Surrogate-model predictions for materials that may not exist:

Calculations on a (01-13) slab of CaCu₉Si₂ (P3₁21, no. 152) with ML-r2SCAN yield a surface energy of 1.4 J/m².
With ML-r²SCAN+rVV10, we obtain for Sr₂MgP₂ (Cmc2₁, no. 36) a CBM effective mass of 0.4 m_e.
Calculations on Hf₂Pu₉In (P4/mmm, no. 123) with ML-r2SCAN yield a bare plasma frequency ω_pl of 1.8 eV.
Calculations on Zn_Te in Be₂ZnTeO₂ (P2₁/m, no. 11) with ML-HSE06 (remark: further charges may be stable) yield a (0/+) charge transition level above the VBM of 1.3 eV.
With ML-HSE06, we obtain for a (0001) slab of Ba₅Ti₄Ge(BO₃)₁₀ (R-3, no. 148) (from the bulk band edges) an ionisation energy of 6.3 eV.
Calculations on amorphous Zr₂₂.₇Hf₁₅.₈O₃₀.₈N₃₀.₈ with ML-r²SCAN with HSE06's shift (remark: a learned potential made the glass; this method failed a lab check) yield a predicted Tauc band gap of 3.0 eV.
Calculations on ZrV5Mo6 (Immm) with ML-r2SCAN yield an electrical resistivity at 300 K of 15 uOhm cm.
Calculations on amorphous tin-antimony-tellurium-sulfur (13 at.% Sn, 27 at.% Sb, 32 at.% Te and 28 at.% S) with ML-r2SCAN (remark: a learned potential made the glass) yield a total dielectric constant (electronic + ionic) of 39.
With ML-r2SCAN, we obtain for a (112) slab of Li₄Sr₂CaSi₂N₆ (C2/m, no. 12) an ionisation energy of 2.8 eV.
With ML-r2SCAN, we obtain for amorphous Si₂₉.₅Y₅.₆O₅₉.₇N₅.₂ (remark: a learned potential made the glass) a predicted band gap (tail states included) of 4.1 eV.
Calculations on amorphous Si₂₈.₇Nb₅.₉O₅₂.₄N₁₃.₁ with ML-r²SCAN+rVV10 (remark: a learned potential made the glass) yield a modulus of elasticity of 91 GPa.
Calculations on V_Rh (q = 0) in Rh₃Cu (Pm-3m, no. 221) (Rh-rich growth conditions) with ML-r2SCAN yield a defect formation energy of 1.5 eV.
Calculations on crystalline Re₃NbC₄/a-Al₂O₃ with ML-r2SCAN (remark: a learned potential made the glass; this method failed a lab check) yield an effective gate work function φ_m,eff of 4.2 eV.
Calculations on C₄H₈CuBr₂O₆ (P2₁/c, no. 14) with ML-r²SCAN+U+rVV10 yield a predicted E_gap of 2.0 eV.
Calculations on Ni(111) on BeAl2O4(100) (olivine structure) with ML-r²SCAN+rVV10 (remark: this method failed a lab check) yield a work of interfacial separation per unit area of 1.8 J/m².
Calculations on paired Ge-on-Mn and Mn-on-Ge antisites in Mn₂GeSe₄ (Pnma, no. 62) (charge: 0) with ML-r2SCAN yield an energy cost of swapping two nearby atoms of 1.2 eV.
Calculations on Sb_Hf in Na₃LiHf₂Te₆ (C2/m, no. 12) with an ML model of the study of a defect (r²SCAN, against HSE06's band edges, with one trapped carrier's self-interaction removed) (remark: further charges may be stable) yield a defect formation enthalpy at mid-gap E_F under the growth conditions most favourable to the defect of 0.5 eV.
With ML-r²SCAN+rVV10, we obtain for V_Cr (q = 0) in ScAlCr₂S₆ (R3, no. 146) (Cr-rich growth conditions) a defect formation energy of 5.0 eV.
Calculations on SrCaPtAu (Amm2, no. 38) with ML-r2SCAN yield a bare plasma frequency ω_pl of 4.0 eV.
With ML-r2SCAN, we obtain for HfZrMnRh (P-3m1) a predicted E_gap of 0.0 eV.
With ML-r2SCAN, we obtain for amorphous Sb27In6Se32S35 (remark: a learned potential made the glass) a total dielectric constant (electronic + ionic) of 22.
With ML-r2SCAN, we obtain for a (001) slab of CsRh₃O₆ (Cmcm, no. 63) a vacuum work function of 2.7 eV.
Calculations on amorphous Y-Al-Zr-O (cation ratio Y:Al:Zr = 62:22:16) with ML-r2SCAN (remark: a learned potential made the glass) yield a total dielectric constant (electronic + ionic) of 17.
With ML-r2SCAN, we obtain for VBeB₄ (P6/mmm, no. 191) a shear modulus of elasticity of 200 GPa.